* tetragonal Mg₂BeAg₂SnS₆ in No. 121, missing Ag atom, under the most favorable growth conditions for the defect: ML-r²SCAN with HSE06 band edges (remark: further charges may be stable) formation energy at the VBM for charge state -1 1.58 eV
* orthorhombic CuNiF₅ in No. 71: ML-r²SCAN volume per atom 12.0 Å^3/atom
* rhombohedral CaBaMg₂Au₄ in No. 166: ML-r²SCAN total DOS at the Fermi energy 0.451 per eV per atom
* triclinic Se₇H₇NO₅S in No. 2: ML-r²SCAN+rVV10 estimated direct gap Eg^dir 2.01 eV
* monoclinic CaCuMnS₃ in No. 11: ML-r²SCAN volume scaling exponent of the magnetic moment 0.34
* tetragonal Ho₂RuO₇ in No. 127: ML-r²SCAN+rVV10 (remark: 4f moments left out) energy advantage of parallel spin alignment over the best alternative arrangement -4 meV per magnetic atom
* orthorhombic BiIn₂Se₄ in No. 63: ML-r²SCAN VLT (10 nm film) 40.4 %
* monoclinic Na₂₃B₂₅H₅N₇ in No. 4: ML-r²SCAN+rVV10 density of states effective mass for electrons 1.40 m₀